In place of calculations or measurements, all entries below give a machine-learned model's estimate of what the named method would yield. Some random noise has been added.

The entry for the Si-on-O substitution in the first coordination shell of W at an interstitial site in bixbyite Sc2O3 records the ML-estimated HSE06 binding energy (separated minus paired, all defects neutral) as 3.8 eV.
Entry for Zn occupying one Si site at an interface site in the Ni2Si/SiGe(001) stack (remark: an idealized interface): ML-estimated r2SCAN segregation energy (dopant energy at the best interface site minus that inside the semiconductor) = -1.1 eV.
The ML-estimated HSE06 number for the full dissociation energy (cost of separating the cluster into a vacancy and individual dopants, all neutral) of a vacancy whose nearest neighbours include two C and one S in germanium is 2.4 eV.
As for SrTiO3 (I4/mcm) with an interstitial Na atom sitting right next to Sb occupying one Ti site, the pair stabilization energy (energy saved by combining two neutral defects into a neutral complex) with ML-estimated HSE06 comes out at 0.50 eV.
Here the impurity-modified work of separation for an overlayer of Cu(001) on B-ended aluminium diboride-type TaB2(0001) with S at 1/2 monolayer coverage at the buried interface (remark: this method has passed no lab check, and failed one on pairs that react) is given by ML-estimated r2SCAN+rVV10 as about 0.5 J/m2.
System: HfO2(101) (tetragonal zirconia structure) coated with In(101), with 9.8 O atoms per square nanometre at the boundary (remark: not checked against measurements); functional: ML-estimated r2SCAN; work of separation (relaxed, with the impurity staying on whichever surface gives the lower energy): about 1.21 J/m².
Evaluating the neutral binding energy (referenced to the two isolated neutral defects, positive if pairing is favoured) for the Hf interstitial taken up by a vacancy left by a missing In atom in zinc-blende InP with ML-estimated HSE06 gives about 4.8 eV.
What does ML-estimated HSE06 give for the binding energy (energy released when two neutral defects form a neutral pair) of Cu substituting for Si immediately neighbouring one Li atom in place of a host Ge atom in SiGe? about 1.4 eV.
The defect-defect binding energy for a complex of one Re atom in place of a host Ge atom and interstitial Cl at nearest-neighbour separation in germanium (remark: all defects neutral), according to ML-estimated HSE06, is 1.5 eV.
Our ML-estimated HSE06 estimate of the pair binding energy for interstitial Pt and the Ta_Sr substitutional defect side by side in tetragonal SrTiO3 (remark: all defects neutral) is about 2.3 eV.
According to ML-estimated r2SCAN, the segregation energy (minimum dopant energy over interface sites minus its energy within the semiconductor) for an extra Ag atom between lattice sites at the plane of contact between Ru and Ge(111) (remark: an idealized interface) equals about -1.7 eV.
Note that the ML-estimated r2SCAN solute segregation energy (energy with the dopant at its preferred interface site less that with it in the semiconductor) for the TiRh3/Si(001) interface with the Na interstitial (remark: an idealized interface) is about -2.7 eV.
The ML-estimated HSE06 data give the pair binding strength (energy by which the neutral pair lies below its separate neutral constituents) for one Sc atom in an interstitial position and a single Ta atom replacing Ge on neighbouring sites in SiGe (F-43m) as 1.6 eV.
